Approximate values: calculated results with some random noise added.

Within the approximate r²SCAN approximation, the barrier to migration in the [0 0 1] direction for Hf migration by the interstitial mechanism in TiO2 (P42/mnm, rutile, charge +4) (remark: In r2SCAN a form with the displaced host atom further from the guest, or the host further rearranged, lies up to 0.6 eV below the lowest compact form) takes the value about 1.6 eV.
If you need the charge-state transition level (0/+) referenced to the VBM for a substitutional Mg impurity at the Ti site complexed with a substitutional Al impurity at the Ti site in rutile TiO2 (P42/mnm) (remark: sensitive to the host's soft mode; the host may rearrange around Al_Ti–Mg_Ti(+1)), approximate HSE06 gives about 0.25 eV.
The entry for Sb replacing As at the interface between Al0.5Ga0.5As and the GaAs(001) substrate (at a coverage of 1.56 × 10¹⁴ atoms cm⁻²) records the approximate r²SCAN site-energy difference ΔE (Al0.5Ga0.5As interior − GaAs interior) as 0.25 eV.
The entry for a Σ7(123) grain boundary in Cu with C for its tight atom, in a 2-fold cell records the approximate r2SCAN (Ansatz, on a learned potential's structure, mesh ang: 32) mean segregation energy ΔE_seg per point defect as 0.03 eV.
The approximate r²SCAN functional places the migration energy for two-dimensional diffusion in the (0 0 1) plane for In migration by the vacancy mechanism in YOF (R-3m, rhombohedral, on Y's site, paired with a vacancy of Y, charge -3) at 3.25 eV.
[approximate r²SCAN] The charge-state transition level (0/+) referenced to the VBM for a N interstitial complexed with a substitutional B impurity at the Al site in AlN is 1.50 eV.
Evaluating the conduction-band edge of HfSe3 above that of PbI2 for HfSe3 on PbI2 with approximate r2SCAN+rVV10 with HSE06 band edges gives about -0.70 eV.
For the pair binding energy (In_{Hf}′ + Ta_{Hf}^• ⇌ (In_{Hf}-Ta_{Hf})^×, isolated defects minus complex) for a substitutional Ta impurity at the Hf site complexed with a substitutional In impurity at the Hf site in monoclinic HfO2, the approximate r²SCAN value is 0.2 eV.
The approximate HSE06 value of the charge-state transition level (+/2+) referenced to the VBM for As on Si's site next to vanadium (V, which isn't a vacancy) on Si's site in 4H-SiC (P63mc) is 0.24 eV.
According to approximate r²SCAN, the pair binding energy (Ti_{Hf}′ + O_{i}′′ ⇌ (Ti_{Hf}-O_{i})′′′, isolated defects minus complex) for an O interstitial complexed with a substitutional Ti impurity at the Hf site in ferroelectric orthorhombic HfO2 equals -0.07 eV.
Approximate r²SCAN puts the highest saddle-point energy for solute jumps for the zinc–vacancy pair moving on the boron sublattice in boron nitride (F-43m, #216, zinc-blende, -4 charge state) (remark: The guest and the vacancy have formal charges of one sign, so they may repel, and be kept together only by the definition) at about 1.39 eV.
We consider a Pd3Cu gate electrode on a-ZrO2 (remark: a learned potential made the glass), for which the approximate r²SCAN work of separation with slabs frozen at the interface geometry is 0.94 J m⁻².
Approximate r²SCAN pair binding energy (In_{Sn}′ + Zn_{Sn}′ ⇌ (In_{Sn}-Zn_{Sn})′′, isolated defects minus complex) for a substitutional Zn impurity at the Sn site complexed with a substitutional In impurity at the Sn site in tetragonal rutile SnO2: -0.35 eV.
For diffusion of the Cl_{O}-V_{O} complex in zircon-type ZrSiO4 (I41/amd, charge state +1) (remark: At the highest saddle the closed shell isn't the lowest electronic state), the energy barrier for three-dimensional migration expected from approximate r²SCAN is 3.9 eV.
